Rough figures, taken from calculations and perturbed at random

| compound | symmetry | system | functional | remark | result |
|---|---|---|---|---|---|
| wurtzite gallium nitride | - | boron at the gallium position neighboring iron at the gallium position | approximate HSE06 hybrid DFT | - | Eb (Fermi energy at the conduction band edge, positive if bound) 0.17 eV |
| carbon | Fd-3m, No. 227 | substitutional magnesium atom neighboring a substitutional magnesium atom | approximate HSE06 hybrid DFT | - | Eb (neutral defects, positive if bound) 2 eV |
| β-Ga2O3 | C2/m | Fe on Ga's site next to Si on Ga's site | approximate HSE06 hybrid DFT | - | Eb (neutral defects, positive if bound) 1.39 eV |
| cubic gallium arsenide | - | beryllium at the gallium position neighboring oxygen at the arsenic position | approximate HSE06 hybrid DFT | the host may rearrange around Be_Ga–O_As(-2) | ε(0/2-) − Ev 1.31 eV |